## NaP [P-62m]
ML-r²SCAN+rVV10 results
average electron effective mass: 0.45 m_0

## Ir$_3$Cd/amorphous Al$_2$O$_3$
ML-DFT (r2SCAN) results
remark: a learned potential made the glass; this method failed a lab check
effective metal work function: 4.29 eV

## Fe (110) on top of Al-terminated Ti$_3$AlC$_2$ (0001) (312 MAX type)
ML-r²SCAN+rVV10 results
remark: this method failed a lab check
work of separation W$_{sep}$: 3.89 J/m²

## Ge/In$_{0.25}$Al$_{0.75}$As$_{0.3125}$Sb$_{0.6875}$ heterojunction, coherently strained to (001)-oriented In$_{0.875}$Al$_{0.125}$As
ML-HSE06 + SOC results
remark: this method failed a lab check
conduction band offset of In$_{0.25}$Al$_{0.75}$As$_{0.3125}$Sb$_{0.6875}$ with respect to Ge: 1.05 eV